Rough figures, taken from calculations and perturbed at random

2H-WS2 (P63/mmc), Cl substituting for S paired with a V_S vacancy / approximate HSE06 / binding energy (attraction positive) for Cl_S(0) + v_S(-1) → Cl_S–v_S(-1): 0.67 eV
m-HfO2, Mg at a site normally held by Hf and substitutional C on the O site on neighbouring sites / approximate HSE06 / fixed-charge binding energy (q = -4): -1.56 eV
wurtzite GaN (P63mc), nearest-neighbor pair of the gallium vacancy and indium in place of one gallium atom / approximate HSE06 (remark: In_Ga–v_Ga can rearrange into a lower defect) / energy of the 0/-1 transition below the conduction band bottom: 1.66 eV
hexagonal La2O3, O_i defect as a nearest neighbour of substitutional Hf on the La site / approximate HSE06 / binding energy of the -1 complex: 0.81 eV
HfZrO4 (Pc), nearest-neighbour configuration of Y at a site normally held by Hf and a single Ga atom replacing Hf, an ordered alloy / approximate HSE06 (remark: some electrons of Ga_Hf–Y_Hf(-4) may be the host's own; the host may rearrange around Ga_Hf–Y_Hf(-4); some electrons of Ga_Hf(-3) may be the host's own; the host may rearrange around Ga_Hf(-3)) / pair binding energy for a Fermi level at the conduction band's bottom: -0.34 eV
LiTaO3 (R3c), Sn interstitial in charge state +4, rhombohedral / approximate r2SCAN (remark: In r2SCAN the search met a form with two or more host atoms on other elements' sites, 2.0 eV under the path's top) / long-range migration barrier (in all three dimensions): 4.5 eV
monoclinic ZrO2 (P21/c), N on the O sublattice immediately neighbouring one Sr atom in place of a host Zr atom / approximate HSE06 (remark: N_O–Sr_Zr(0) has rearranged away from the named sites; the host may rearrange around N_O–Sr_Zr(0)) / transition level above valence band (0/-1): 2.76 eV
zinc-blende SiGe, nearest-neighbour configuration of one P atom in place of a host Si atom and the P-on-Si substitution, an ordered alloy / approximate HSE06 (remark: P_Si–P_Si(+2) can rearrange into a lower defect; P_Si–P_Si can rearrange into a lower defect) / transition level for +2/+1 relative to the VBM: 1.22 eV
β-Si3N4, B_Si substitution next to Ti on the Si site / approximate HSE06 / binding energy evaluated at the valence band's top: 0.44 eV
β-Ga2O3, nearest-neighbor pair of a vacant O site and Hf in place of one Ga atom / approximate HSE06 / binding energy (positive if they attract) (Fermi level at the conduction band's bottom): -0.76 eV
wurtzite ZnO, nearest-neighbour configuration of In on the Zn sublattice and an interstitial H atom / approximate HSE06 / binding energy associated with In_Zn(+1) + H_i(+1) → In_Zn–H_i(+2): -0.64 eV
zinc-blende InP, Se replacing a P atom paired with Sn substituting for In / approximate HSE06 / binding energy associated with Se_P(+1) + Sn_In(+1) + 2 e⁻ → Se_P–Sn_In(0): -0.5 eV
theta-Al2O3, 1NN complex of Mg at a site normally held by Al with substitutional Ga on the Al site / approximate HSE06 / binding energy associated with Ga_Al(0) + Mg_Al(0) → Ga_Al–Mg_Al(0): -0.25 eV
4H-carborundum, substitutional vanadium impurity at the Si site neighboring H in an interstitial position / approximate HSE06 / (+1/0) thermodynamic transition level below the conduction band edge: 1.82 eV
bixbyite In2O3, hafnium in place of one indium atom next to a nitrogen atom occupying an oxygen site / approximate HSE06 / neutral-state association energy: 0.53 eV
rutile GeO2 (P42/mnm), oxygen vacancy beside a vacancy on the germanium site / approximate HSE06 (remark: v_Ge–v_O can rearrange into a lower defect; v_Ge(-4) may not be converged; v_Ge can rearrange into a lower defect) / stabilization energy of the pair in v_Ge(-4) + v_O(+2) → v_Ge–v_O(-2): 4.29 eV